Surrogate-model predictions

Q: What does estimated r2SCAN+rVV10 give for the YP(100)/TbAs(100) interface?
A: The work of separation is 1.64 J/m².

Task: estimate the estimated r2SCAN+rVV10 result for the Ti3AlC2(0001)/Ag3Sn(100) interface.
Answer: work of separation 3.54 J/m²

Q: What does estimated r2SCAN+rVV10 give for C2/m TaSb2(001) on Fm-3m PtSn2(110)?
A: The work of separation is 2.04 J/m².

Q: What does estimated r2SCAN+rVV10 give for the cubic C(100)/Cs2HgO2(101) interface?
A: The work of separation is 0.65 J/m².

Q: What does estimated r2SCAN+rVV10 give for the Ta3AlC2(0001)/LaMg2(111) interface?
A: The work of separation is 3.26 J/m².

Q: What does estimated r2SCAN+rVV10 give for the TiN(100)/BaS3(100) interface (remark: this method failed a lab check: work of separation)?
A: The work of separation is 0.65 J/m².

Task: estimate the estimated r2SCAN+rVV10 result for the YGe(111)/WN(0001) interface.
Answer: work of separation 3.78 J/m²

Task: estimate the estimated r2SCAN+rVV10 result for P63/mmc Ti3Al(10-10) on P6/mmm HfB2(10-11).
Answer: work of separation 4.22 J/m²

Q: What does estimated r2SCAN+rVV10 give for the ThGe(100)/NiAs(10-10) interface?
A: The work of separation is 1.69 J/m².

Task: estimate the estimated r2SCAN+rVV10 result for the Mo3Si(110)/ZnSb(010) interface (remark: this method failed a lab check: work of separation).
Answer: work of separation 3.2 J/m²

Task: estimate the estimated r2SCAN+rVV10 result for P-4m2 InGaSb2(100) [zincblende (110)] on Fm-3m CdF2(110).
Answer: work of separation 0.63 J/m²

Task: estimate the estimated r2SCAN+rVV10 result for the Nb2AlC(0001)/TiB2(10-12) interface.
Answer: work of separation 4.52 J/m²

Task: estimate the estimated r2SCAN+rVV10 result for Fe(110) on BaF2(111) (fluorite structure) (remark: this method failed a lab check: a work of adhesion's change between two substrates).
Answer: work of separation 0.71 J/m²

Task: estimate the estimated r2SCAN+rVV10 result for P63/mmc Ru(0001) on Fm-3m Rb2O(111) (remark: this method failed a lab check: work of separation).
Answer: work of separation 0.71 J/m²

Task: estimate the estimated r2SCAN+rVV10 result for the InAs(110)/LiF(100) interface.
Answer: work of separation 0.2 J/m²

Q: What does estimated r2SCAN+rVV10 give for the Ti3InN(110)/CuInS2(101) interface (remark: this method failed a lab check: work of separation)?
A: The work of separation is 3.06 J/m².

Task: estimate the estimated r2SCAN+rVV10 result for the KrF2(101)/Pr2O2S(01-11) interface.
Answer: work of separation 2.42 J/m²

Task: estimate the estimated r2SCAN+rVV10 result for the ZrB2(10-11)/Ta2Ni(110) interface.
Answer: work of separation 4.95 J/m²

Q: What does estimated r2SCAN+rVV10 give for Fm-3m SrCl2(111) on R-3m Ba3As2O8(0001)?
A: The work of separation is 0.23 J/m².

Q: What does estimated r2SCAN+rVV10 give for the TaO2(100)/Na(111) interface?
A: The work of separation is 0.92 J/m².

Task: estimate the estimated r2SCAN+rVV10 result for the Mg(0001)/Li2CN2(101) interface (remark: this method failed a lab check: work of separation).
Answer: work of separation 0.25 J/m²

Task: estimate the estimated r2SCAN+rVV10 result for Fm-3m Al(111) on P-4m2 AlInAs2(100) [zincblende (110)] (remark: this method failed a lab check: work of separation).
Answer: work of separation 0.97 J/m²

Q: What does estimated r2SCAN+rVV10 give for Pm-3m PrB6(111) on P4/mmm FeNi(001)?
A: The work of separation is 3.03 J/m².

Q: What does estimated r2SCAN+rVV10 give for P-31c Ti3O(0001) on Cmcm YGe(001)?
A: The work of separation is 2.76 J/m².

Task: estimate the estimated r2SCAN+rVV10 result for the TiAlN2(110) [rock salt (100)]/Ba2In2O5(100) interface (remark: this method failed a lab check: work of separation).
Answer: work of separation 2.4 J/m²

Q: What does estimated r2SCAN+rVV10 give for Fm-3m Co2MnAl(100) on P42/mnm FeF2(001) (remark: this method failed a lab check: work of separation)?
A: The work of separation is 2.1 J/m².

Task: estimate the estimated r2SCAN+rVV10 result for the fcc Co(111)/HfIr3(100) interface.
Answer: work of separation 4.83 J/m²

Q: What does estimated r2SCAN+rVV10 give for the SrPd2(111)/ScNi2(111) interface?
A: The work of separation is 2.56 J/m².

Task: estimate the estimated r2SCAN+rVV10 result for I-42m Cu2CdSiTe4(110) on Fm-3m BaF2(110).
Answer: work of separation 0.36 J/m²

Q: What does estimated r2SCAN+rVV10 give for the Y5Si3(0001)/Ir(100) interface?
A: The work of separation is 5.06 J/m².

Q: What does estimated r2SCAN+rVV10 give for Cmcm CaPtO3(010) on P21/c Ba2TiO4(001)?
A: The work of separation is 2.44 J/m².

Task: estimate the estimated r2SCAN+rVV10 result for the Fe3Al2Si4(010)/Y2Ti2O7(110) interface (remark: this method failed a lab check: work of separation).
Answer: work of separation 1.9 J/m²